# A fitted model's guesses (not calculations)

We ran ML-DFT-r2SCAN on Am1 Ba1 O5 Ta1 (space group P212121, #19) and found that its cohesion energy is 6.59 eV atom⁻¹. We ran ML-DFT-r2SCAN on Au3 Mg2 Sn1 Y3 (space group Amm2, #38) and found that its mean sound speed is 2.30 km s⁻¹. When Sr3Mn2HfO9 (space group P-3m1) is calculated with ML-r2SCAN+U and HSE06, the IR intensity of the most intense mode is 7339 km/mol. We ran ML-r2SCAN+rVV10 on Ba1 F6 Se1 (space group I-4m2, #119) and found that its energy offset between the first and second valence bands is 2.048 eV.